Machine-learning estimates, not calculations

compound & symmetry & system & method & result \\
\hline
monoclinic zirconium dioxide & - & Mn(Zr)–Ta(Zr) pair & ML-predicted HSE06 hybrid DFT & pairing energy (Mn(Zr) (q = 0) + Ta(Zr) (q = +1) ⇌ (Mn(Zr)-Ta(Zr)) (q = +1), isolated defects minus complex) 0.07 eV \\
cubic BAs & F-43m & Be on B's site next to Y on B's site & ML-predicted HSE06 hybrid DFT & pairing energy (Be(B) (q = -1) + Y(B) (q = 0) ⇌ (Be(B)-Y(B)) (q = -1), isolated defects minus complex) 0.05 eV \\
wurtzite AlN & P63mc & Ta on Al's site next to interstitial Ni & ML-predicted HSE06 hybrid DFT & pairing energy (Ta(Al) (q = +2) + Niᵢ (q = +1) ⇌ (Ta(Al)-Niᵢ) (q = +3), isolated defects minus complex) -1.13 eV \\
bromellite (beryllium oxide) & - & Cl(O)–Sc(Be) pair & surrogate HSE06 hybrid DFT & pairing energy (Cl(O) (q = -1) + Sc(Be) (q = -1) ⇌ (Cl(O)-Sc(Be)) (q = -2), isolated defects minus complex) 1.71 eV \\
α-quartz silica & - & Mg(Si)–Zn(Si) pair & surrogate HSE06 hybrid DFT & pairing energy (Mg(Si) (q = -2) + Zn(Si) (q = -2) ⇌ (Mg(Si)-Zn(Si)) (q = -4), isolated defects minus complex) -2.71 eV \\
zinc-blende CdTe & F-43m & interstitial H next to interstitial Mn & ML-predicted HSE06 hybrid DFT & pairing energy (n-type limit, EF = Ec, isolated defects minus complex) 0.8 eV \\
m-hafnia & - & B(Hf)–Sc(Hf) pair & surrogate HSE06 hybrid DFT & pairing energy (B(Hf) (q = +1) + Sc(Hf) (q = 0) ⇌ (B(Hf)-Sc(Hf)) (q = +1), isolated defects minus complex) 1.16 eV \\
IGZO (InGaZnO₄) & P2/m & Hf(In)–P(O) pair, ordered mixed crystal & surrogate HSE06 hybrid DFT & pairing energy (neutral defects, isolated defects minus complex) 1.27 eV \\
theta-aluminum oxide & C2/m & La(Al)–Mn(Al) pair & estimated HSE06 hybrid DFT & pairing energy (n-type limit, EF = Ec, isolated defects minus complex) 0.1 eV \\
anatase titanium dioxide & - & N(O)–Liᵢ pair & ML-predicted HSE06 hybrid DFT & pairing energy (n-type limit, EF = Ec, isolated defects minus complex) 0.09 eV \\
wurtzite GaN & P63mc & Cl on N's site next to interstitial N & surrogate HSE06 hybrid DFT & pairing energy (Cl(N) (q = +2) + Nᵢ (q = -1) ⇌ (Cl(N)-Nᵢ) (q = +1), isolated defects minus complex) 1.62 eV \\
cubic gallium antimonide & - & Ge(Ga)–Sr(Ga) pair & surrogate HSE06 hybrid DFT & pairing energy (neutral defects, isolated defects minus complex) 1.03 eV \\